Machine-learning estimates, not calculations

With surrogate HSE06, we obtain for the Si-on-Al substitution paired with one As atom in place of a host N atom at nearest-neighbour distance in wurtzite AlN (P63mc) (remark: shallow levels aren't counted) a transition level below conduction band (+2/+1) of 5.01 eV.
Calculations on a complex of Ag at a Hf site and Lu replacing a Zr atom in Hf0.5Zr0.5O2 in hafnia's polar orthorhombic form, with Hf and Zr in alternate (001) planes with ML-HSE06 (remark: shallow levels aren't counted) yield a charge transition level (-2/-3) below the conduction band minimum of 3.78 eV.